ML estimates

With ML-HSE06, we obtain for HgZnCl$_4$ (I222, orthorhombic) a predicted band gap of 3.88 eV.
Calculations on C28H40B2N8Ni (Amm2) with ML-HSE06 yield a predicted band gap of 3.70 eV.
Calculations on Al$_3$GaFe$_6$Si$_6$ (R3, rhombohedral) with ML-HSE06 yield a predicted band gap of 0.85 eV.
With ML-HSE06 with spin-orbit coupling, we obtain for AgMg$_2$GaSe$_4$ (Pmn2$_1$, orthorhombic) a predicted band gap of 2.56 eV.
With ML-HSE06, we obtain for La$_2$Sm$_2$S$_3$N$_2$ (R$\bar{3}$m, rhombohedral) (remark: 4f levels left out) a predicted band gap of 2.27 eV.
Calculations on Eu2LaSbO6 (P-6m2) with ML-HSE06 yield a predicted band gap of 0.63 eV.
With ML-DD-r2SCANH with spin-orbit coupling, we obtain for LiCaMoO4Cl (P21/m) a predicted band gap of 7.19 eV.
With ML-GW (G0W0@r2SCAN), we obtain for C$_4$H$_{12}$O$_{14}$P$_2$Zn (P$\bar{1}$, triclinic) a predicted band gap of 8.53 eV.